hexagonal cadmium selenide (10-10) with a rhombohedral calcium cyanamide (01-12) overlayer was studied in ML-r2SCAN+rVV10 with HSE06 band edges, where its valence-band offset (CaCN2 minus CdSe) equals -0.4 eV.